Estimates, from a fitted model

# ML-estimated fundamental gap [eV]; ML-estimated bulk modulus B [GPa]; ML-estimated highest zone-center phonon frequency [cm⁻¹]
Cr0.96Ge0.04I3 = 0.96 16.3 240
Ni0.9Mn0.1O = 3.71 191 500
SrVS3 = 0.75 56 390
Mg3Dy2As4S16 = 2.34 32.9 460
Tm5Te7 = 1.02 42.6 160
Ba2SrSc2O6 [I4/mmm] = 4.71 104 680
BaZnBr4 = 5.39 20.7 220
TiBi25P0.8O38.2 = 3.11 62 770
CdLa2PtS5 = 1.65 80 350
AlSb0.8As0.2 = 1.58 60 350
BaCl0.9Br0.1F = 7.55 45.1 300
Te0.9Se0.1I4 = 1.27 10.5 200
Tl11Zn3P3S16 = 2.36 25.4 560
K2.9Na0.1BAs3H3O12 = 5.12 32.9 1800
MgAg2GeSe4 = 1.85 48.6 310
NaYS2O6 = 5.84 46.2 1100